{"compound": "Ba₂BeSi₂O₇", "space_group": "C2/m", "method": "ML-r²SCAN", "remark": "without LO-TO splitting", "highest phonon wavenumber at q = 0 (without LO–TO splitting) [cm-1]": 1045}